Estimates from a network trained on simulations (not simulated directly).

## cubic TiPtGe(110)/monoclinic PbTi3O7(100) interface
ML-r2SCAN+rVV10 with HSE06 band edges results
valence-band offset (film minus the substrate): 2.30 eV